Neural-network predictions for real and hypothetical materials (not simulated directly):

[ML-r2SCAN+rVV10] single-layer h-BN/Y(0001) interface: unrelaxed work of adhesion = 1.12 J/m^2
[ML-r2SCAN+rVV10] single-layer PtS2/As(01-12) interface: unrelaxed work of adhesion = 0.37 J/m^2
[ML-r2SCAN+rVV10] single-layer PtSe2/Sc(0001) interface: unrelaxed work of adhesion = 3.81 J/m^2
[ML-r2SCAN+rVV10] single-layer WSSe (S side down)/Ta(110) interface: unrelaxed work of adhesion = 1.81 J/m^2
[ML-r2SCAN+rVV10] monolayer arsenene on Pd(100): unrelaxed work of adhesion = 2.19 J/m^2
[ML-r2SCAN+rVV10] single-layer h-BN/Ir(100) interface: unrelaxed work of adhesion = 0.50 J/m^2
[ML-r2SCAN+rVV10] single-layer MoSSe (Se side down)/ZrC(100) interface: unrelaxed work of adhesion = 0.54 J/m^2
[ML-r2SCAN+rVV10] monolayer arsenene on Cu(110): unrelaxed work of adhesion = 1.26 J/m^2
[ML-r2SCAN+rVV10] single-layer BiOI/Ti(10-11) interface: unrelaxed work of adhesion = 1.37 J/m^2
[ML-r2SCAN+rVV10] single-layer α-In2Se3 (tetrahedral In down)/Pd(111) interface: unrelaxed work of adhesion = 1.19 J/m^2
[ML-r2SCAN+rVV10] monolayer TiS3 on NiTe2: unrelaxed work of adhesion = 0.34 J/m^2
[ML-r2SCAN+rVV10] single-layer MoTe2/PtTe interface: unrelaxed work of adhesion = 0.35 J/m^2
[ML-r2SCAN+rVV10] single-layer BiOCl/Cu(111) interface: unrelaxed work of adhesion = 0.41 J/m^2
[ML-r2SCAN+rVV10] single-layer InSe/ZrSiS interface: unrelaxed work of adhesion = 0.30 J/m^2
[ML-r2SCAN+rVV10] single-layer InSe/TiTe2 interface: unrelaxed work of adhesion = 0.25 J/m^2
[ML-r2SCAN+rVV10] single-layer antimonene/Tl(0001) interface: unrelaxed work of adhesion = 0.49 J/m^2